Neural-network predictions for materials that may not exist (not simulated directly)

Crystal; Symmetry; System; Functional; Remark; Result
Li₂BaSe₂; I4/mmm; lanthanum substituting for barium (LaBa); an ML model of the study of a defect (r2SCAN+rVV10, against HSE06's band edges); further charges may be stable; defect formation energy (DFE) with EF at the center of the band gap, under defect-favoring growth conditions -0.51 eV
amorphous La74Hf16Ba10 oxide; -; -; ML-r2SCAN+rVV10; a learned potential made the glass; density 6.57 g/cc
stack with U oxide between amorphous SiO₂ and amorphous HfO₂; -; -; ML-r²SCAN; "a learned potential made the glass; this method failed a lab check; the HfO2 is largely crystalline"; Vth change -0.257 V
MgS₂O₅; Pbcn; (101) facet; ML-r²SCAN; -; γ_surf 0.35 J/m2
Na₂Se(110)/AlInN₂(010) [wurtzite (10-10)] junction; -; -; ML-r2SCAN+rVV10 with HSE06 band edges; -; VBO (film relative to the substrate) -0.39 eV
ordered K₂Hg₁.₅Zn₁.₅GeSe₆; C2/c; -; ML-r²SCAN; -; r2SCAN-BTE orientationally averaged lattice thermal conductivity at 300 K in the isotopically pure limit 0.35 W/m-K
amorphous Pb–Te–S (25 at.% Pb, 42 at.% Te and 33 at.% S); -; -; ML-r2SCAN with HSE06's shift; "a learned potential made the glass; this method failed a lab check"; estimated optical band gap Eg from the Tauc plot 0.81 eV
CdTe₀.₂₅S₀.₇₅/Mg₀.₇₅Hg₀.₂₅Se, pseudomorphic on Hg₀.₂₅Mg₀.₇₅Se(001); -; -; ML-HSE06 with spin–orbit coupling; this method failed a lab check; VBO (first layer relative to the second layer) 0.47 eV
BaMn₂NHTe₂; Imm2; (010) facet; ML-r²SCAN; -; ionization energy 4.59 eV
C; P6₃/mmc; dilute solid solution of cobalt; ML-r2SCAN+rVV10; -; E_sol relative to the pure solute element 5.32 eV
amorphous La41N44H15 at 2.553 g/cm³; -; -; ML-r2SCAN+rVV10; a learned potential made the glass; formation energy per atom (E_form) -1.35 eV atom⁻¹
Sr₂Bi₂O₅; Pnma; -; ML-r²SCAN; -; effective mass of holes 1.76 mₑ